Estimates from a network trained on simulations for materials that may not exist:

[ML-r2SCAN] tetragonal CuAg3Zn12 (P4/mmm): transport spin polarization Pt = 26 %
[ML-r2SCAN] orthorhombic Mg8Cu2Sn2Pd9 (Pmn21): transport spin polarization Pt = 13 %
[ML-r2SCAN] orthorhombic SrPd3Mn4O12 (Cmmm): transport spin polarization Pt = 100 %
[ML-r2SCAN] cubic CrCuAs (F-43m): transport spin polarization Pt = 86 %
[ML-r2SCAN] orthorhombic VRu2Si6 (C222): transport spin polarization Pt = -19 %
[ML-r2SCAN] cubic TiCuFe2 (Fm-3m): transport spin polarization Pt = 34 %
[ML-r2SCAN] Hf4IrNi (P4/mmm): transport spin polarization Pt = 2 %
[ML-r2SCAN] orthorhombic Mn2Ir2O7 (Amm2): transport spin polarization Pt = 46 %
[ML-r2SCAN] CoPtW2 (P4/mmm): transport spin polarization Pt = -1 %
[ML-r2SCAN] orthorhombic Mn2S3 (dimanganese trisulfide) (Cmmm): transport spin polarization Pt = 99 %
[ML-r2SCAN] Ba6PdCu (R-3): transport spin polarization Pt = 0 %
[ML-r2SCAN] MnPt4 (I4/m): transport spin polarization Pt = 12 %
[ML-r2SCAN] tetragonal CoCu5Ti2 (I4/mmm): transport spin polarization Pt = 8 %
[ML-r2SCAN] orthorhombic Ti3Re3Pt2 (Pmmm): transport spin polarization Pt = 1 %
[ML-r2SCAN+rVV10] rhombohedral BaSrNiAl (R3m): transport spin polarization Pt = -5 %
[ML-r2SCAN] monoclinic Y5Mo2Zn12 (C2/m): transport spin polarization Pt = 2 %